Properties predicted by machine learning for real and hypothetical materials.

Q: What does ML-r²SCAN+rVV10 give for GeI6Rb2(110) surface (Fm-3m, No. 225)?
A: The surface energy σ is 0.17 J/m^2.

Q: What does ML-r²SCAN+U give for Al2Ga4O24Ti3W3 (P-4m2, No. 115) (remark: without LO-TO splitting)?
A: The highest-frequency Γ mode without LO–TO splitting is 914 cm^-1.

Q: What does ML-r²SCAN with HSE06 band edges give for ZrCr2 on AlGaN2(000-1) (remark: this method failed a lab check)?
A: The Φ_Bn is 1.55 eV.

Task: estimate the ML-r²SCAN+U and HSE06 result for FeO3Sc (R-3c, No. 167).
Answer: ε_s 25.3